Q: What does ML-DFT-r2SCAN give for CuSn on top of HfSiO<sub>4</sub> (remark: a learned potential made the glass)?
A: The unrelaxed work of separation is 0.2 J/m².

Task: estimate the ML-DFT-r2SCAN result for crystalline Mn on top of Al<sub>2</sub>O<sub>3</sub> (remark: a learned potential made the glass).
Answer: unrelaxed work of separation 2.4 J/m²

Q: What does ML-DFT-r2SCAN give for Ir<sub>3</sub>Sc on top of HfSiO<sub>4</sub> (remark: a learned potential made the glass)?
A: The unrelaxed work of separation is 2.1 J/m².

Q: What does ML-DFT-r2SCAN give for largely disordered La<sub>3</sub>Ta on top of HfO<sub>2</sub> (remark: a learned potential made the glass)?
A: The unrelaxed work of separation is 3.6 J/m².

Q: What does ML-DFT-r2SCAN give for crystalline TaZr on top of Al<sub>2</sub>O<sub>3</sub>, with 7 O/nm² at the interface (remark: a learned potential made the glass)?
A: The unrelaxed work of separation is 2.2 J/m².

Task: estimate the ML-DFT-r2SCAN result for crystalline NbZr on top of Al<sub>2</sub>O<sub>3</sub> (remark: a learned potential made the glass).
Answer: unrelaxed work of separation 3.7 J/m²

Task: estimate the ML-DFT-r2SCAN result for crystalline WZr on top of Al<sub>2</sub>O<sub>3</sub> (remark: a learned potential made the glass).
Answer: unrelaxed work of separation 3.7 J/m²

Q: What does ML-DFT-r2SCAN give for crystalline V3YTa4 on amorphous HfO2 with 2 O/nm² between them (remark: a learned potential made the glass)?
A: The unrelaxed work of separation is 3.5 J/m².

Q: What does ML-DFT-r2SCAN give for crystalline Pd on top of HfO<sub>2</sub> (remark: a learned potential made the glass)?
A: The unrelaxed work of separation is 1.1 J/m².

Q: What does ML-DFT-r2SCAN give for crystalline NbTiN<sub>2</sub> on top of Al<sub>2</sub>O<sub>3</sub>, with 4.5 O/nm² at the interface (remark: a learned potential made the glass)?
A: The unrelaxed work of separation is 3.8 J/m².

Task: estimate the ML-DFT-r2SCAN result for crystalline Ir<sub>3</sub>Al on top of Al<sub>2</sub>O<sub>3</sub> (remark: a learned potential made the glass).
Answer: unrelaxed work of separation 2.0 J/m²

Task: estimate the ML-DFT-r2SCAN result for largely disordered VZr on top of HfSiO<sub>4</sub> (remark: a learned potential made the glass).
Answer: unrelaxed work of separation 3.2 J/m²

Task: estimate the ML-DFT-r2SCAN result for crystalline ZrNbC2 on amorphous HfSiO4 with 7 O/nm² between them (remark: a learned potential made the glass).
Answer: unrelaxed work of separation 1.5 J/m²

Q: What does ML-DFT-r2SCAN give for AlSn on top of Al<sub>2</sub>O<sub>3</sub> (remark: a learned potential made the glass)?
A: The unrelaxed work of separation is 1.1 J/m².

Task: estimate the ML-DFT-r2SCAN result for Nb<sub>3</sub>Ag on top of HfO<sub>2</sub> (remark: a learned potential made the glass).
Answer: unrelaxed work of separation 1.6 J/m²

Q: What does ML-DFT-r2SCAN give for Ni<sub>3</sub>Mn on top of HfO<sub>2</sub>, with 7 O/nm² at the interface (remark: a learned potential made the glass)?
A: The unrelaxed work of separation is 2.7 J/m².

Task: estimate the ML-DFT-r2SCAN result for TiCr on top of HfSiO<sub>4</sub> (remark: a learned potential made the glass).
Answer: unrelaxed work of separation 2.7 J/m²

Q: What does ML-DFT-r2SCAN give for Cd<sub>3</sub>Ga on top of SiO<sub>2</sub> (remark: a learned potential made the glass)?
A: The unrelaxed work of separation is 0.1 J/m².

Q: What does ML-DFT-r2SCAN give for AuSc on top of HfSiO<sub>4</sub> (remark: a learned potential made the glass)?
A: The unrelaxed work of separation is 2.2 J/m².

Q: What does ML-DFT-r2SCAN give for SbTa on top of SiO<sub>2</sub> (remark: a learned potential made the glass)?
A: The unrelaxed work of separation is 0.1 J/m².

Task: estimate the ML-DFT-r2SCAN result for crystalline W<sub>3</sub>Zr on top of ZrO<sub>2</sub>, with 2 O/nm² at the interface (remark: a learned potential made the glass).
Answer: unrelaxed work of separation 3.9 J/m²

Q: What does ML-DFT-r2SCAN give for crystalline Tc3Ba on amorphous Al2O3 (remark: a learned potential made the glass)?
A: The unrelaxed work of separation is 2.3 J/m².

Q: What does ML-DFT-r2SCAN give for crystalline Hf3Ru on amorphous ZrO2 (remark: a learned potential made the glass)?
A: The unrelaxed work of separation is 4.5 J/m².

Q: What does ML-DFT-r2SCAN give for ScTc on top of SiO<sub>2</sub> (remark: a learned potential made the glass)?
A: The unrelaxed work of separation is 2.9 J/m².